Approximate values from a learned model for possibly hypothetical materials (not first-principles results).

Calculations on Rb7CrAs8Se10S7 (P1) with ML-r²SCAN+rVV10 yield a density of states effective mass for electrons of 3.7 m₀.